Output of a DFT surrogate for known or invented materials (not simulated directly):

compound, symmetry, method, static permittivity
LuSc3O6, "P2_1/m, No. 11", ML-r2SCAN, 20.9
CaMg3Te4, R-3m, ML-r2SCAN, 18.4
Mn2AgW3F15, P-31c, ML-r2SCAN+U and HSE06, 6.01
Ag3In(IO3)6, "P-1, No. 2", ML-r2SCAN and HSE06, 12.4
quadruple perovskite GdCu3Fe4O12, -, ML-r2SCAN+U and HSE06, 25.8
Cs2Zr3OF12, R-3m, ML-r2SCAN, 10.2
BaNi2(PO4)2, P21/c, ML-r2SCAN+U and HSE06, 7.9
Na4In2Ag2Au2O7, "P2_1/m, No. 11", ML-r2SCAN, 9.3
Mg10FeO11, "P-1, No. 2", ML-r2SCAN+U and HSE06, 10.4
Sm2MgSe3S, "P-42_1c, No. 114", ML-r2SCANh, 18.3
SrMgZnSbAs, "I-42d, No. 122", ML-r2SCAN and r2SCAN+rVV10, 19.2
H2Si2O3 (hydridosilsesquioxane), "R-3m, No. 166", ML-r2SCAN, 4.24
Na2CdGeO4, "I-42m, No. 121", ML-r2SCAN, 6.8
Ag5GeAsS7, "C2, No. 5", ML-r2SCAN and r2SCAN+rVV10, 11.3
SP, "C2/m, No. 12", ML-r2SCAN and r2SCAN+rVV10, 6.09
PbSn7O16, "Immm, No. 71", ML-HSE06, 12.2